A fitted model's guesses for possibly hypothetical materials:

With ML-r²SCAN, we obtain for Y₄Ni₃Ge₂Ir₃ [Pmm2] a shear sound velocity of 2.22 km s⁻¹.